Surrogate-model predictions

{"formula": "tetragonal SrTiO3", "case": "Be_Ti-Lu_Sr complex", "xc": "surrogate HSE06", "remark": "shallow levels aren't counted", "ε(+1/-1) − E_V [eV]": 0.85}
{"formula": "monoclinic ZrO2", "case": "nearest-neighbor pair of a C_i interstitial and a Sc_Zr substitution", "xc": "estimated HSE06", "complex binding energy with E_F at mid-gap [eV]": 1.47}
{"formula": "ZnTe", "case": "Ta_Zn bound to a nearest-neighbour Zn vacancy [-1], zinc-blende", "xc": "ML-estimated r2SCAN", "hopping barrier for long-range diffusion [eV]": 1.56}
{"formula": "m-HfO2", "case": "beryllium substituting for hafnium next to a F_i interstitial", "xc": "ML-predicted HSE06", "E_B (neutral) [eV]": 0.81}
{"formula": "β-Ga2O3", "case": "1NN complex of an extra Ga atom between lattice sites with O at an interstitial site", "xc": "ML-HSE06", "Fermi-level-dependent binding energy at the host's own trapped hole's level [eV]": -0.76}
{"formula": "3C-SiC", "sg": "F-43m", "case": "H substituting for C next to a Zn atom occupying a C site", "xc": "surrogate HSE06", "Fermi-level-dependent binding energy at the conduction band's bottom [eV]": 0.58}
{"formula": "sapphire (Al2O3)", "case": "nearest-neighbour configuration of an extra C atom between lattice sites and a single O vacancy", "xc": "ML-estimated HSE06", "remark": "shallow levels aren't counted", "(+4/+3) level measured from the valence band maximum [eV]": 1.92}
{"formula": "rhombohedral YOF", "case": "As atom at an interstitial site carrying total charge +5", "xc": "ML-predicted HSE06", "energy barrier for diffusion (excluding formation) [eV]": 2.45}
{"formula": "rutile SnO2", "case": "lithium in place of one tin atom next to molybdenum at a tin site", "xc": "estimated HSE06", "remark": "shallow levels aren't counted", "position of the +2/+1 level above the VBM [eV]": 0.13}
{"formula": "InP", "sg": "F-43m", "case": "Cr migration by the interstitial mechanism, zinc-blende, charge +2", "xc": "estimated r2SCAN", "energy barrier for diffusion (excluding formation) [eV]": 1.01}
{"formula": "β-Si3N4", "case": "nearest-neighbour pair of an extra Cr atom between lattice sites and La substituting for Si", "xc": "ML-HSE06", "remark": "shallow levels aren't counted", "transition level above valence band (-1/-2) [eV]": 5.57}
{"formula": "cubic ZnS", "case": "nearest-neighbour pair of the Na-on-Zn substitution and C on the S sublattice", "xc": "ML-HSE06", "binding energy (positive if they attract) (C_S(-1) + Na_Zn(-1) → C_S–Na_Zn(-2)) [eV]": -0.08}
{"formula": "cubic Y2O3", "case": "Mg_Y-Mg_Y pair", "xc": "ML-estimated HSE06", "binding energy for all-neutral constituents [eV]": 1.04}
{"formula": "LaAlO3", "sg": "R-3c", "case": "interstitial Se diffusion, rhombohedral, charge +2", "xc": "surrogate HSE06", "long-range migration barrier [eV]": 1.66}
{"formula": "silicon", "case": "Ni_i-Ni_i pair", "xc": "estimated HSE06", "binding energy for E_F pinned at the conduction band's bottom [eV]": 0.12}
{"formula": "HfZrO4", "sg": "Pc", "case": "Ge_Hf-Zn_Hf complex, an ordered alloy", "xc": "surrogate HSE06", "binding energy (positive if they attract) (Ge_Hf(+1) + Zn_Hf(+1) → Ge_Hf–Zn_Hf(+2)) [eV]": 0.45}